Estimated by a model fitted to DFT

wurtzite gallium(III) nitride (P6₃mc), F-Te pair (FN–TeN) by ML-predicted hybrid DFT (HSE06) -> binding energy (positive if they attract) (Fermi level at the conduction band's bottom) 1 eV
zinc-blende GaAs (F-43m), Br on As's site next to interstitial Cu by surrogate hybrid DFT (HSE06) -> binding energy (positive if they attract) (Br_As(0) + Cu_i(+1) → Br_As–Cu_i(+1)) 0.55 eV
ZnS (zinc(II) sulfide) (F4̄3m), Wᵢ migration, zinc-blende, q = +1 by estimated DFT (r2SCAN) -> migration barrier 0.97 eV
BAs (F-43m), Ge migration by the vacancy mechanism, zinc-blende, on B's site, paired with a vacancy of B, charge 0 by ML-DFT (r2SCAN) -> migration barrier 3.82 eV
diamond cubic Si (Fd-3m), F on Si's site next to Pt on Si's site by ML-estimated hybrid DFT (HSE06) (remark: shallow levels aren't counted) -> transition level above valence band (0/-1) 0.68 eV
corundum (aluminium oxide), Be-Cd pair (BeAl–CdAl) by ML-hybrid DFT (HSE06) (remark: shallow levels aren't counted) -> transition level above valence band (+2/+1) 0.15 eV
monoclinic hafnium dioxide, complex formed by a substitutional C impurity at the Hf site and a vanadium interstitial defect by ML-predicted hybrid DFT (HSE06) -> binding energy (positive if they attract) (C_Hf(-2) + vanadium_i(-1) → C_Hf–vanadium_i(-3)) 3.28 eV
C (Fd-3m), Co on C's site next to interstitial vanadium (V, which isn't a vacancy) by ML-hybrid DFT (HSE06) -> binding energy (positive if they attract) (Co_C(0) + vanadium_i(+1) → Co_C–vanadium_i(+1)) 3.09 eV
sphalerite zinc telluride, C-N pair (C_Te–Nᵢ) by ML-predicted hybrid DFT (HSE06) -> binding energy (positive if they attract) (C_Te(-2) + N_i(+1) → C_Te–N_i(-1)) 1.76 eV
cubic scandium(III) oxide, Ga-S pair (GaSc–SO) by ML-hybrid DFT (HSE06) (remark: shallow levels aren't counted) -> transition level above valence band (+2/0) 1.98 eV
alpha-quartz silicon dioxide (P3₂21), Ge-C pair (Ge_Si–Cᵢ) by estimated hybrid DFT (HSE06) (remark: shallow levels aren't counted) -> transition level above valence band (0/-1) 5.28 eV
wurtzite AlN (P63mc), Nb on Al's site next to Zr on Al's site by estimated hybrid DFT (HSE06) -> binding energy (positive if they attract) (between neutral defects) 1.05 eV
TiO2 (I41/amd), Fe migration by the interstitial mechanism, anatase, charge +4 by estimated hybrid DFT (HSE06) -> migration barrier 1.04 eV
diamond-cubic germanium (Fd3̄m), complex formed by a substitutional Bi atom and a vanadium interstitial defect by estimated hybrid DFT (HSE06) -> binding energy (positive if they attract) (Fermi level at the valence band's top) -0.35 eV
YOF (yttrium oxyfluoride) (R3̄m), Ruᵢ migration, rhombohedral, q = 0 by ML-estimated DFT (r2SCAN) -> migration barrier 1.59 eV
β-silicon nitride, B-Zr pair (BSi–ZrSi) by ML-hybrid DFT (HSE06) -> binding energy (positive if they attract) (between neutral defects) 0.45 eV